| crystal | space group | case | theory | remark | result |
|---|---|---|---|---|---|
| Hf2TlN | P63/mmc | - | ML-r²SCAN | - | electrical resistivity at 300 K 22.1 μΩ·cm |
| Ce9Zr3As2S4 | Pnnm | pair of As_S and S_As antisite defects, charge: 0 | ML-r²SCAN+rVV10 | - | antisite pair formation energy (nearby sites) 0.21 eV |
| cobalt containing dissolved indium at 550 kelvin | - | - | ML-r²SCAN | - | free energy of grain boundary segregation -0.68 eV |
| W3GaAl3Ge2 | C2 | - | ML-r²SCAN | - | ħω_p 2.81 eV |
| Mg2BaCdSe4 | I-42m | - | ML-HSE | - | electronic contribution to the dielectric constant 5.07 |
| silicon bismuth oxynitride glass (Bi/(Si+Bi) = 0.33, N/(N+O) = 0.11) | - | - | ML-r²SCAN with HSE06's shift | a learned potential made the glass; this method failed a lab check | predicted Tauc gap 4.05 eV |
| Tb2ZrPd3Al3 | Amm2 | (102) surface | ML-r²SCAN+rVV10 | - | surface energy per unit area 1.72 J/m2 |
| LiAlSiS4 | C222_1 | - | ML-HSE | - | predicted energy band gap 4.19 eV |
| Hf0.39La0.27Al0.23Zr0.11O1.75 glass | - | - | ML-r²SCAN | a learned potential made the glass | static relative permittivity 19.2 |
| Rb16PbTi15O40 | Cm | - | ML-r²SCAN+U | - | hole effective mass m_h* 12.9 m_e |
| Al0.49Ga0.36Ba0.15O1.43 glass | - | - | ML-r²SCAN with HSE06's shift | a learned potential made the glass; this method failed a lab check | predicted Tauc gap 4.41 eV |
| Cu2SiS3 | Imm2 | O in an interstitial position (O_i) | an ML model of the study of a defect (r²SCAN, against HSE06's band edges) | further charges may be stable | defect formation energy at mid-gap under the most favorable growth conditions 2.32 eV |
| W2O3(PO4)2 | Pnma | H in an interstitial position (H_i) | ML-r²SCAN with HSE06 band edges | further charges may be stable | transition level ε(+1/0) measured from the VBM 3.17 eV |
| VPt in contact with c-BN(110) | - | - | ML-r²SCAN with HSE06 band edges | this method failed a lab check | electron barrier height 3.21 eV |
| Be3C | P-3m1 | - | ML-r²SCAN | - | formation energy from the elements 0.02 eV/atom |
| CuTaNbTe4 | Pm | - | ML-r²SCAN | - | ħω_p 2.10 eV |
| La0.49Si0.3Al0.21O1.65 glass | - | - | ML-r²SCAN | a learned potential made the glass | predicted electronic gap counting tail states 4.40 eV |
| S0.46As0.36Ge0.18 glass | - | - | an ML model of a learned potential | - | density (d) 3.29 g/cm^3 |
| Ti4GeSi3 | P21/m | (31-1) surface | ML-r²SCAN | - | surface energy per unit area 1.59 J/m2 |
| K5Ba2V2BiOsO18 | P-1 | - | ML-r²SCAN | - | predicted energy band gap 0.94 eV |
| GaPF6 | R-3 | (11-20) surface | ML-r²SCAN+rVV10 | - | surface energy per unit area 0.15 J/m2 |
| (-221) C11H9N3 surface | P-1 | from the bulk band edges | ML-r²SCAN | - | ionization energy 5.39 eV |
| PaZr2 | P-6m2 | - | ML-r²SCAN | - | B_0 96 GPa |
| Cr | Im-3m | dilute Nb solute | ML-r²SCAN | - | E_sol relative to the pure solute element 0.77 eV |